Surrogate-model predictions

Calculations on LaCuO$_2$(01$\bar{1}$2) on Ba$_2$PbO$_4$(112) with surrogate r2SCAN+rVV10 yield a work of separation of 1.3 J/m². With surrogate r2SCAN+rVV10, we obtain for I41/amd Sn(101) on C2/m SrBi2O4(100) (remark: this method failed a lab check: work of separation) a work of separation of 0.37 J/m². With surrogate r2SCAN+rVV10, we obtain for Pd$_3$S(111) on AgInO$_2$(11$\bar{2}$0) (remark: this method failed a lab check: work of separation) a work of separation of 1.59 J/m². With surrogate r2SCAN+rVV10, we obtain for As$_2$O$_5$(110) on GaPO$_4$(0001) a work of separation of 1.38 J/m². Calculations on C2/m Hf2Te(001) on P-6m2 MoP(10-11) with surrogate r2SCAN+rVV10 yield a work of separation of 2.18 J/m². Calculations on Co$_2$MnGe(110) on tetragonal YSi$_2$(001) with surrogate r2SCAN+rVV10 yield a work of separation of 3.46 J/m². Calculations on rhombohedral GeTe(11$\bar{2}$0) on CuBSe$_2$(110) with surrogate r2SCAN+rVV10 yield a work of separation of 0.35 J/m². Calculations on AgMg(110) on LiF(001) (rock salt structure) with surrogate r2SCAN+rVV10 (remark: this method failed a lab check: a work of adhesion's change between two substrates) yield a work of separation of 0.48 J/m². With surrogate r2SCAN+rVV10, we obtain for Ta$_2$N(0001) on SrMg$_2$Sb$_2$(0001) (remark: this method failed a lab check: work of separation) a work of separation of 1.97 J/m². With surrogate r2SCAN+rVV10, we obtain for SnNb$_2$O$_6$(100) on Ta$_3$N$_5$(001) a work of separation of 1.27 J/m². With surrogate r2SCAN+rVV10, we obtain for Y$_3$Ge$_5$(001) on CrB(010) a work of separation of 4.47 J/m². With surrogate r2SCAN+rVV10, we obtain for Sr$_2$GeSe$_4$(100) on ScTaO$_4$(110) a work of separation of 0.75 J/m². With surrogate r2SCAN+rVV10, we obtain for ScAs(100) on Nb$_2$Se(001) a work of separation of 0.85 J/m². With surrogate r2SCAN+rVV10, we obtain for Re(0001) on CrBr$_3$(0001) (remark: this method failed a lab check: work of separation) a work of separation of 0.46 J/m². Calculations on HfSi(001) on Ni(100) with surrogate r2SCAN+rVV10 yield a work of separation of 3.6 J/m². With surrogate r2SCAN+rVV10, we obtain for CoAl(110) on Sc2O3(110) (bixbyite structure) (remark: this method failed a lab check: a work of adhesion's change between two substrates) a work of separation of 1.16 J/m².